Values estimated by a neural network for known or invented materials (not simulated directly):

Calculations on Rb2TiCrO4 (P-3m1) (at 300 K) with ML-r2SCAN+U yield a phonon thermal conductivity of the isotopically pure crystal of 10.4 W/m-K.
Calculations on La3Au3As4 (I-43d) (temperature: 300) with ML-r2SCAN+rVV10 yield a κL (avg., isotopically pure, 300 K, r2SCAN-BTE) of 1.18 W/m-K.
Calculations on Al3CoTe18Pt8 (R-3m) with ML-r2SCAN yield a predicted band gap of 0.00 eV.
Calculations on fluorine incorporated on the oxygen sublattice in yttrium oxide (Ia-3) with ML-PBE0 (remark: further charges may be stable) yield an ε(−/0) − Ev of 5.99 eV.
With ML-r2SCAN, we obtain for amorphous Ni66Cr34 (remark: a learned potential made the glass) a ΔE_form of 0.18 eV atom⁻¹.
Calculations on Sr2CrRuO6 (Cmc2_1) with ML-r2SCAN (remark: without LO-TO splitting) yield a highest Γ-point phonon frequency of 774 cm⁻¹.
With ML-r2SCAN, we obtain for Li2SrZrF8 (I-4) a hole effective mass of 18.1 m_0.
With ML-r2SCAN, we obtain for SiO2–Al2O3–Y2O3 glass (70.1 mol% SiO2, 20.1 mol% Al2O3, 9.7 mol% Y2O3) (remark: a learned potential made the glass) a predicted energy gap including band tails of 4.64 eV.